Rough figures, taken from calculations and perturbed at random.

We report the approximate r2SCAN+rVV10 with HSE06 band edges electron barrier from ZrO2 into PdF4 for orthorhombic PdF4(010) on a monoclinic ZrO2(110) substrate as about -3.5 eV.
Entry for rhombohedral RbHoSe2(10-11) on a monoclinic TiS3(001) substrate (remark: 4f levels left out): approximate r2SCAN+rVV10 with HSE06 band edges electron barrier from TiS3 into RbHoSe2 = about 2.07 eV.
For the (2+/0) level relative to the valence band maximum of the (F_C + Al_Si) complex in 4H-SiC, approximate HSE06 yields about 1.30 eV.
With the approximate r2SCAN+rVV10 with HSE06 band edges functional, the hole barrier from Mo0.5W0.5Te2 into MoTeSe for MoTeSe/Mo0.5W0.5Te2 bilayer (remark: this method failed a lab check: barrier for holes) works out to about 0.45 eV.
Within approximate HSE06, the Eb for neutral defects (energy released on pairing) for Ge on Si's site next to interstitial Si in diamond cubic Si (Fd-3m) comes to 0.01 eV.
The approximate r²SCAN (2−/3−) level relative to the valence band maximum for the (H_i + W_Hf) complex in ZrHfO4 (Pc, No. 7, an ordered alloy) (remark: some electrons of W_Hf–H_i(-3) may be the host's own) is about 4.48 eV.
Approximate r²SCAN puts the ΔE relative to the closest pair (lowest found, q = 0, d = 3.74 Å) for the (S_N + Ca_Ga) complex in GaN at about -0.17 eV.
Property: 3D migration energy barrier Em; system: vacancy-mediated Ta diffusion on the W sublattice in W; approximate r²SCAN value: 1.57 eV.
The approximate HSE06 data give the (0/1−) level's depth below the conduction band minimum for the (P_In + Be_In) complex in InP as 0.2 eV.
We report the approximate r2SCAN (VASP, relaxed) electron barrier height shift for an atom of tin inserted among 4 Ti and 5 Si neighbours in a void of the amorphous Ti0.50Si0.50 contact film on Si (sample no. 12, site no. 1) as about -0.29 eV.
This section concerns the In0.25Ga0.75As0.3125P0.6875/AlAs heterojunction on a (001) AlAs0.8125P0.1875 substrate, whose hole barrier from In0.25Ga0.75As0.3125P0.6875 into AlAs in approximate HSE06 + spin-orbit coupling is about 0.33 eV.
Approximate r²SCAN | substitutional Al on Ge or Si sites at the Si0.75Ge0.25/Si(110) interface (0.6×10¹⁴ per cm²) (remark: the alloy is an ordered stand-in) | bulk-to-interface segregation energy ΔE_seg (Si0.75Ge0.25 bulk reference) | about 0.1 eV
System: hexagonal NiAs(10-10) deposited on cubic GaSb(110) (remark: this method failed a lab check: a barrier's change between two metals on one substrate); functional: approximate r2SCAN+rVV10 with HSE06 band edges; Schottky barrier height for holes: about -0.23 eV.
The Eb for Ge_Si^{×} + F_i^{•} → (Ge_Si–F_i)^{•} (energy released on pairing) for Ge on Si's site next to interstitial F in diamond cubic Si (Fd-3m), according to approximate r²SCAN, is about -0.13 eV.
Within approximate HSE06, the (2+/1+) level's depth below the conduction band minimum for the (Mg_Al + Ga_Al) complex in sapphire (Al2O3) comes to about 7.7 eV.
The approximate r2SCAN+rVV10 functional places the work of separation for P4/mmm CuAu(001) on Pa-3 RuS2(100) (remark: this method failed a lab check: work of separation) at 2.39 J/m².
For the Ni(Na) alloy at 700 K, the approximate r²SCAN segregation energy at the most favorable site is -1.0 eV.
